- Pd4CoIn4 [I4/mmm]: ML-r²SCAN volume 17.1 Å³/atom
- GaO12Sc3Zr3 [P212121, No. 19]: ML-r2SCAN shifted to the HSE06 gap efficiency of an ideal solar cell 0.5 μm thick by direct absorption 0.0 %
- amorphous 38.4Al2O3-33.3MgO-21.7HfO2-6.5Y2O3 (mol%): ML-r2SCAN with HSE06's shift (remark: a learned potential made the glass; this method failed a lab check) refractive index at 633 nm 1.778
- Ga8Nb7O32Sb [Cm, No. 8]: ML-r2SCAN + spin-orbit coupling valence spin splitting 0.09 meV
- B6BrF19SrTe3 [P21/c, No. 14]: ML-r2SCAN+rVV10 shifted to the HSE06 gap birefringence at 589 nm 0.35
- AgCs2NbSe4 [Fddd, No. 70]: ML-r2SCAN+rVV10 predicted least direct gap 2.21 eV
- Pmmn TaNi3(010) on I4/mmm Dy2O2Te(103): ML-r2SCAN+rVV10 with HSE06 band edges (remark: this method failed a lab check; 4f levels left out) hole barrier 1.18 eV
- BHfNiZr [P21/m, No. 11]: ML-r²SCAN interband ε2 (3 eV) 12.2
- CoO3Zr [F-43m, No. 216]: ML-r²SCAN lead of parallel spins over the best other order -22 meV per magnetic atom
- AcZn3Ni2H6 [Pmm2]: ML-r²SCAN colour CIELAB (L*) 67.4
- C18H16ClNO [P21, No. 4]: ML-r2SCAN + spin-orbit coupling conduction spin splitting 0.0 meV
- AmBr6Na3 [C2, No. 5]: ML-r2SCAN+rVV10 predicted band gap with spin-orbit coupling 0.43 eV
- BaPd2Te2 [C2/m, No. 12]: ML-r²SCAN predicted band gap with spin-orbit coupling 0.00 eV
- Ag3AlBaPd12Sn5 [P4/n, No. 85]: ML-r²SCAN (remark: probably metallic, and in good metals electrons carry most of the heat) minimum lattice thermal conductivity 0.577 W/(m K)
- CaLa2Zn6 [P6/mmm, No. 191]: ML-r²SCAN reflectance (550 nm) 62.9 %
- Hf4MgN2Sn [P-6m2, No. 187]: ML-r²SCAN states at Fermi level 0.350 per eV per atom
- Eu3GaO6 [Cmc21, No. 36]: ML-r²SCAN largest shear d 3.9 pC/N
- perovskite dysprosium indate: ML-r²SCAN mean phonon frequency 305 cm-1
- BaHfMgSi [P4/nmm, No. 129]: ML-r²SCAN cohesive energy 4.06 eV/atom
- AsGeNTa2 [P21/m, No. 11]: ML-r²SCAN vibrational free energy (600 K) -115 meV/atom
- AuBa2Fe6Ga6GeZn3 [P4/nmm, No. 129]: ML-r²SCAN transverse sound speed 2.20 km/s
- Mo4V3W4 [I4/mmm, No. 139]: ML-r²SCAN interband ε2 (1.25 eV) 36.5
- OSSbTl [Pmmm, No. 47]: ML-r2SCAN + spin-orbit coupling valence spin splitting coefficient α 0.0000 eV Å
- Bi2Sn2O5 [P-4m2]: ML-r2SCAN+rVV10 predicted band gap with spin-orbit coupling 0.08 eV
- BrC16F11I2O2 [P-1, No. 2]: ML-r2SCAN+rVV10 shifted to the HSE06 gap onset of direct absorption at 1 per μm 3.34 eV
- GaO6SbSn [P-31c, No. 163]: ML-r2SCAN shifted to the HSE06 gap birefringence at long wavelengths 0.033
- I4/mmm Gd2BiO2(101) on P-62m Pd2Ge(10-10), fit 2: ML-r2SCAN+rVV10 contact potential -1.43 eV
- Rb4GeSiSe6 [Cm]: ML-r2SCAN+rVV10 hole density of states mass 4.7 m_e
- ordered CuAlTe0.5Se1.5 [C2, No. 5], antimony substituting for tellurium, in the growth that favours it most: ML-r2SCAN with HSE06 band edges (remark: further charges may be stable) formation energy with Fermi level at valence band top (charge 0) 1.22 eV
- Ge2Ir4Sc [P42/mnm, No. 136]: ML-r²SCAN interband ε2 (2 eV) 26.2
- CaAg5In7 [Imm2]: ML-r²SCAN elastic constant (C11) 96 GPa
- K2LiAlH6 [P-3m1]: ML-r2SCAN shifted to the HSE06 gap onset of direct absorption at 1 per μm 4.88 eV